CaHI(001) [P4/nmm] grown on BeSiN2(010) [Pna21] by ML-r2SCAN+rVV10 with HSE06 band edges → conduction offset (film less substrate) -2.11 eV
GdAlO3(001) [Pnma] grown on AlInP2(112) [P-4m2] [zincblende (110)] by ML-r2SCAN+rVV10 with HSE06 band edges (remark: 4f levels left out) → conduction offset (film less substrate) 1.74 eV
MgCl2(0001) [P-3m1] grown on Cs2PtC2(10-10) [P-3m1] by ML-r2SCAN+rVV10 with HSE06 band edges → conduction offset (film less substrate) -1.05 eV
LaAsTe(001) [Pnma] grown on ZnAs(010) [Pbca] by ML-r2SCAN+rVV10 with HSE06 band edges → conduction offset (film less substrate) -0.50 eV
P42/mnm SnO2(100) on Pnma InSbS3(001) by ML-r2SCAN+rVV10 with HSE06 band edges → conduction offset (film less substrate) -1.38 eV
R-3m Sb2Te3(0001) on P63mc GaN(11-20) by ML-r2SCAN+rVV10 with HSE06 band edges → conduction offset (film less substrate) -1.79 eV
R-3m Ca2AsI(10-14) on Pm-3m SrZrO3(100) by ML-r2SCAN+rVV10 with HSE06 band edges → conduction offset (film less substrate) 0.20 eV
C2/c Ba2ZnO3(001) on R-3m Bi2Te2S(0001) by ML-r2SCAN+rVV10 with HSE06 band edges → conduction offset (film less substrate) 3.44 eV
BaSiN2(010) [Cmce] grown on InP(100) [F-43m] by ML-r2SCAN+rVV10 with HSE06 band edges → conduction offset (film less substrate) 2.81 eV
V2O5(001) [P21/m] grown on MgAl2O4(111) [Fd-3m] by ML-r2SCAN+rVV10 with HSE06 band edges → conduction offset (film less substrate) -5.33 eV
ScF3(110) [Pm-3m] grown on BaNiO3(11-20) [P63/mmc] by ML-r2SCAN+rVV10 with HSE06 band edges → conduction offset (film less substrate) 2.99 eV
AgLaOS(001) [P4/nmm] grown on Ba2ZnAs2(010) [Ibam] by ML-r2SCAN+rVV10 with HSE06 band edges → conduction offset (film less substrate) 0.25 eV
P-4m2 AlGaAs2(100) [zincblende (110)] on I-42d CuGaSe2(101) by ML-r2SCAN+rVV10 with HSE06 band edges → conduction offset (film less substrate) 0.51 eV
MgMoN2(0001) [P63/mmc] grown on Ba4Ta2O9(10-10) [P63/m] by ML-r2SCAN+rVV10 with HSE06 band edges → conduction offset (film less substrate) -0.24 eV
Cr2O3(10-11) [R-3c] grown on Cu2SnS3(010) [Cc] by ML-r2SCAN+rVV10 with HSE06 band edges → conduction offset (film less substrate) 1.92 eV
Fd-3m ZnRh2O4(111) on P63/mmc MoSe2(0001) by ML-r2SCAN+rVV10 with HSE06 band edges → conduction offset (film less substrate) 1.22 eV
BaAu2P4(001) [Fddd] grown on InAs(110) [F-43m] by ML-r2SCAN+rVV10 with HSE06 band edges → conduction offset (film less substrate) 0.61 eV
Sr2TiO4(001) [I4/mmm] grown on NaN3(01-12) [R-3m] by ML-r2SCAN+rVV10 with HSE06 band edges → conduction offset (film less substrate) -1.11 eV
Ba2SnO4(001) [I4/mmm] grown on Bi2S3(100) [Pnma] by ML-r2SCAN+rVV10 with HSE06 band edges → conduction offset (film less substrate) 2.45 eV
Bi2O2Se(101) [I4/mmm] grown on Bi2Sn2O7(110) [Fd-3m] by ML-r2SCAN+rVV10 with HSE06 band edges → conduction offset (film less substrate) -0.81 eV
SrAl4O7(100) [C2/c] grown on AlPO4(0001) [P3121] by ML-r2SCAN+rVV10 with HSE06 band edges → conduction offset (film less substrate) -0.94 eV
Ga2O3(01-12) [R-3c] grown on AlGaAs2(100) [P-4m2] [zincblende (110)] by ML-r2SCAN+rVV10 with HSE06 band edges → conduction offset (film less substrate) -0.58 eV
ZnGeO3(0001) [R-3] grown on InGaAs2(100) [P-4m2] [zincblende (110)] by ML-r2SCAN+rVV10 with HSE06 band edges → conduction offset (film less substrate) 1.18 eV
KLaO2(10-14) [R-3m] grown on BaTiO3(100) [P4mm] by ML-r2SCAN+rVV10 with HSE06 band edges → conduction offset (film less substrate) 1.79 eV
P3121 Te(10-10) on Pnma TlF3(010) by ML-r2SCAN+rVV10 with HSE06 band edges → conduction offset (film less substrate) 0.81 eV
ZnSnSb2(101) [I-42d] grown on Ga2O3(100) [C2/m] by ML-r2SCAN+rVV10 with HSE06 band edges → conduction offset (film less substrate) -0.13 eV
ZnTe(100) [F-43m] grown on Sr2Ge(001) [Pnma] by ML-r2SCAN+rVV10 with HSE06 band edges → conduction offset (film less substrate) 0.44 eV
AlAs(110) [F-43m] grown on B(11-20) [R-3m] by ML-r2SCAN+rVV10 with HSE06 band edges → conduction offset (film less substrate) -1.19 eV
InSb(100) [F-43m] grown on GeS(100) [Pnma] by ML-r2SCAN+rVV10 with HSE06 band edges → conduction offset (film less substrate) -0.76 eV
Ga7Te10(01-12) [R32] grown on La2O3(0001) [P-3m1] by ML-r2SCAN+rVV10 with HSE06 band edges → conduction offset (film less substrate) -1.83 eV
Pnnm RuAs2(001) on P42/mnm MgF2(101), fit 4 by ML-r2SCAN+rVV10 with HSE06 band edges → conduction offset (film less substrate) -2.96 eV
RuP2(101) [Pnnm] grown on Ca3WO6(10-1) [P21/c] by ML-r2SCAN+rVV10 with HSE06 band edges → conduction offset (film less substrate) -0.41 eV